Estimates for ideal, clean interfaces

Compound & Theory & Remark & W$_{sep}$ [J/m^2] \\
\hline
In(101) on Si3N4(0001) (β-silicon nitride structure) & ML-r²SCAN+rVV10 & this method failed its lab check & 0.93 \\